| crystal | space group | method | estimated bandgap [eV] |
|---|---|---|---|
| thallium ruthenium fluoride TlRuF₆ | R3̄ | ML-r2SCAN | 1.09 |